Pb2Hf2Ge11O30 in C2/m by ML-HSE -> predicted energy gap 2.80 eV
CsPdSe in No. 12 by ML-HSE -> predicted energy gap 0.00 eV
RaFe(PO4)F2 in No. 14 by ML-HSE -> predicted energy gap 3.75 eV
NaAc(SO4)2 in No. 111 by ML-HSE -> predicted energy gap 7.57 eV
C12H13NO6 in No. 2 by ML-HSE -> predicted energy gap 3.45 eV
Ba2Y2S5 in P-1 by ML-HSE -> predicted energy gap 2.88 eV
SrRuO4 in No. 141 by ML-HSE -> predicted energy gap 2.63 eV
Ge31NiP32Se16 in No. 99 by ML-HSE -> predicted energy gap 0.27 eV
Ca3La6As2Ir2 in No. 129 by ML-HSE -> predicted energy gap 0.00 eV
SrGa2TiN4 in No. 152 by ML-HSE -> predicted energy gap 3.61 eV
Sr2CaTeO6 in No. 56 by ML-G0W0 with spin-orbit coupling -> predicted energy gap 6.23 eV
TiMo7Se8S8 in No. 156 by ML-HSE -> predicted energy gap 0.17 eV